Surrogate-model predictions:

Q: What does ML-r²SCAN+rVV10 give for LaP$_3$ in C2/m?
A: The ω$_p$ is 1.13 eV.

Task: estimate the ML-r2SCAN meta-GGA result for Y$_4$AlSi$_3$ in Pmm2.
Answer: ω$_p$ 3.25 eV

Task: estimate the ML-r2SCAN meta-GGA result for Hf$_5$Rh$_4$Pd in P4/mmm.
Answer: ω$_p$ 5.63 eV

Q: What does ML-r2SCAN meta-GGA give for Hf$_4$RhIr$_2$ in R$\bar{3}$m?
A: The ω$_p$ is 4.22 eV.